Formula	Symmetry	System	Theory	Electron work function [eV]
copper nickel gallium sulfide (Cu2NiGaS4)	I-42m	(102) slab	ML-r²SCAN	5.74
intermetallic Mg3Ag2Hg (0001) surface	P-3m1	-	ML-r2SCAN+rVV10	4.02
intermetallic Ru2TiPt (331) surface	Fm-3m	-	ML-r²SCAN	4.49
Ba5LaAu5	C2/m	(101) surface	ML-r²SCAN	2.43